Surrogate-model predictions

- monoclinic HfO2 (P21/c), Nb on Hf's site next to interstitial vanadium (V, which isn't a vacancy): ML-predicted HSE06 hybrid DFT (remark: shallow levels aren't counted) transition level above valence band (+1/0) 3.88 eV